Estimates for ideal, clean interfaces

With ML-r2SCAN+rVV10, we obtain for a Zr₃AlN(021)/Pt₂Si(101) junction an ideal work of separation of 3.9 J/m².

With ML-r2SCAN+rVV10, we obtain for a TmIn₃(110)/Ni(100) junction an ideal work of separation of 3 J/m².

With ML-r2SCAN+rVV10, we obtain for a Na₂PtO₂(001)/RuAl₂(001) junction an ideal work of separation of 1 J/m².

Calculations on Pm-3m YbIn(110) on P63/mmc Mg(10-10) with ML-r2SCAN+rVV10 yield an ideal work of separation of 1.6 J/m².